# Surrogate-model predictions for known or invented materials

With ML-r2SCAN, we obtain for Ca3Ga3In (space group C2/m) a solar-weighted absorptance of an optically thick sample of 44.6 %.